ML-r²SCAN with HSE06 band edges predicts that Sn4As3 on top of CdZnTe2(001) (remark: this method failed a lab check) has a p-SBH of 0.77 eV.
ML-r²SCAN with HSE06 band edges gives Nb3Te on top of ZnS(001) (remark: this method failed a lab check) a p-SBH of 2.15 eV.
ML-r²SCAN with HSE06 band edges predicts that Ni3Sb on top of AlN(0001) (remark: this method failed a lab check) has a p-SBH of 3.27 eV.
ML-r²SCAN with HSE06 band edges predicts that Sc5Si3 on top of Si(001), with interfacial Hf (remark: this method failed a lab check) has a p-SBH of 0.95 eV.
ML-r²SCAN with HSE06 band edges gives TiAl2 on top of Cd2SeTe(001) (remark: this method failed a lab check) a p-SBH of 1.17 eV.
ML-r²SCAN with HSE06 band edges predicts that Pt3Si on top of F-terminated diamond(110) (remark: this method failed a lab check) has a p-SBH of 4.14 eV.
ML-r²SCAN with HSE06 band edges predicts that HfB2 on top of Si(111), with interfacial La (remark: this method failed a lab check) has a p-SBH of 0.78 eV.
ML-r²SCAN with HSE06 band edges predicts that ZrNi2Ga on top of diamond(001) (remark: this method failed a lab check) has a p-SBH of 1.15 eV.
ML-r²SCAN with HSE06 band edges predicts that Zr3Si2 on 6H-SiC(0001) (remark: this method failed a lab check) has a p-SBH of 2.14 eV.
ML-r²SCAN with HSE06 band edges gives HfGa3 on ZnS(001) (remark: this method failed a lab check) a p-SBH of 2.29 eV.
ML-r²SCAN with HSE06 band edges gives ZrMo2 on top of β-Ga2O3(-201) (remark: this method failed a lab check) a p-SBH of 4.35 eV.
ML-r²SCAN with HSE06 band edges gives IrSn2 on top of GaN(10-10) (remark: this method failed a lab check) a p-SBH of 1.93 eV.